Approximate values: calculated results with some random noise added.

The approximate r2SCAN+rVV10 with HSE06 band edges functional places the valence offset (film less substrate) for Cmcm BaPdS2(110) on P63mc BeO(10-10) at about 3.73 eV.
With exchange and correlation described by approximate r2SCAN+rVV10 with HSE06 band edges, the valence offset (film less substrate) for the tetragonal ZnCN2 (110)/orthorhombic SrBi2Ta2O9 (110) heterointerface is 1.24 eV.
In approximate r2SCAN+rVV10 with HSE06 band edges, the valence offset (film less substrate) associated with the trigonal SrMg2N2 (0001)/β-Ag2MoO4 (111) heterointerface is about 2.1 eV.
We report the approximate r2SCAN+rVV10 with HSE06 band edges valence offset (film less substrate) for the HfO2 (010) (Pbca)/β-NaN3 (01-12) heterointerface as -0.46 eV.
This section concerns the cubic InP (110)/hexagonal BN (0001) heterointerface, whose valence offset (film less substrate) in approximate r2SCAN+rVV10 with HSE06 band edges is 0.73 eV.
The approximate r2SCAN+rVV10 with HSE06 band edges valence offset (film less substrate) for the tetragonal AlInAs2 (100) [zincblende (110)]/tetragonal FeGa3 (001) heterointerface is about -0.3 eV.
In the approximate r2SCAN+rVV10 with HSE06 band edges description of the trigonal Si3N4 (10-10)/hexagonal MoS2 (0001) heterointerface, the valence offset (film less substrate) is 0.06 eV.
Using approximate r2SCAN+rVV10 with HSE06 band edges, we find that the valence offset (film less substrate) for the orthorhombic CaTiO3 (001)/cubic CeO2 (110) heterointerface is about -1.05 eV.
The approximate r2SCAN+rVV10 with HSE06 band edges result for the valence offset (film less substrate) of the ferroelectric orthorhombic HfO2 (110)/cubic Sc2O3 (110) heterointerface is 1.0 eV.
Property: valence offset (film less substrate); system: R-3 La4Ti3O12(0001) on P42/mnm SnO2(101); approximate r2SCAN+rVV10 with HSE06 band edges value: 0.87 eV.
Approximate r2SCAN+rVV10 with HSE06 band edges | the hexagonal Al5C3N (0001)/cubic Ge (100) heterointerface | valence offset (film less substrate) | -1.53 eV
We consider the trigonal SrMg2Sb2 (0001)/tetragonal Bi2O2Se (103) heterointerface, for which the approximate r2SCAN+rVV10 with HSE06 band edges valence offset (film less substrate) is 2.1 eV.
We consider the cubic Si (110)/orthorhombic Ca3SiO (100) heterointerface, for which the approximate r2SCAN+rVV10 with HSE06 band edges valence offset (film less substrate) is -0.72 eV.
Checked the approximate r2SCAN+rVV10 with HSE06 band edges valence offset (film less substrate) for P42/mnm GeO2(110) on P-4m2 AlInP2(100) [zincblende (110)] and got -2.21 eV.
Q: What is the approximate r2SCAN+rVV10 with HSE06 band edges valence offset (film less substrate) for the wurtz-stannite Cu2CdSiSe4 (010)/orthorhombic BaZnOS (001) heterointerface? A: 0.0 eV.
